Q: What does ML-r2SCAN meta-GGA give for BaBi2 (Imma)?
A: The elastic stiffness C66 is 19.5 GPa.

Q: What does ML-r2SCAN meta-GGA give for Cd14MnPd (Cmmm)?
A: The elastic stiffness C66 is 22.2 GPa.